## O5PtSm2Sr (space group P4/mbm)
ML-DFT-r2SCAN results
static permittivity: 25.0

## amorphous Nb0.74Hf0.2Ta0.06O2.4
ML-r2SCAN+rVV10 results
remark: a learned potential made the glass
density: 5.20 g/cm³

## Fe(110) on SrHfO3(001) (orthorhombic perovskite structure)
ML-r2SCAN+rVV10 with HSE06 band edges results
electron barrier: 1.64 eV

## CrNa2O4Rb (space group I-42m)
ML-r2SCAN+U+rVV10 results
shear modulus: 20.5 GPa

## Cu2GeO3SZn (space group Cm), N interstitial defect (N_{i})
an ML model of the study of a defect (r2SCAN+rVV10, against HSE06's band edges) results
remark: further charges may be stable
defect's formation energy in mid-gap, under the growth that favours it: 3.91 eV

## CrO4Sr2 (space group Immm)
ML-DFT-r2SCAN results
mean linear thermal expansion at 300 K: 11.4 ppm/K

## Co2CrOsO6 (space group R-3), neutral Co vacancy, Co-rich
ML-r2SCAN+U results
defect formation energy: 2.02 eV

## Lu2S3 (space group C2/m)
ML-DFT-r2SCAN results
electronic permittivity: 5.84

## Mg2Ge2SbP3 (space group C2)
ML-DFT-r2SCAN results
estimated band gap: 1.27 eV

## FSbSrZn (space group P-1)
ML-DFT-HSE06 results
electronic permittivity: 7.73

## Pb4Ag2TaAsO13 (space group Pc)
ML-DFT-r2SCAN results
shear modulus: 40.7 GPa

## amorphous Ti0.59Ge0.32B0.09O1.955
ML-DFT-r2SCAN results
remark: a learned potential made the glass
static dielectric constant: 15.3

## AsSmTe (space group P4/nmm), neutral Te monovacancy (VTe), Te-rich
ML-r2SCAN+rVV10 results
defect formation energy: 1.58 eV

## Y3Si5 in contact with AlGaAs2 (110)
ML-DFT-r2SCAN results
interface energy: -0.02 J/m²

## ordered Sn0.125Ge0.875Te (space group R3m), Mn on the Sn site (MnSn)
ML-r2SCAN+rVV10 with HSE06 band edges results
remark: further charges may be stable
transition level above valence band (+1/0): 0.01 eV

## CuTa on amorphous Al2O3
ML-DFT-r2SCAN results
remark: a learned potential made the glass; this method failed a lab check
effective work function: 3.98 eV